Machine-learning estimates, not calculations

TaB2(10-11) deposited on hexagonal CdSe(0001)B by ML-predicted r²SCAN+rVV10 (remark: this method failed a lab check: work of separation) -> work of separation (WoS) 1 J m-2
Pt6Si5(001) deposited on BaNb4O6(100) by ML-predicted r²SCAN+rVV10 -> work of separation (WoS) 2.8 J m-2
TaMoN(001) deposited on SrTl(100) by ML-predicted r²SCAN+rVV10 -> work of separation (WoS) 1.2 J m-2
Fm-3m PtIn2(110) on P21/c La2SiO5(010) by ML-predicted r²SCAN+rVV10 (remark: this method failed a lab check: work of separation) -> work of separation (WoS) 0.8 J m-2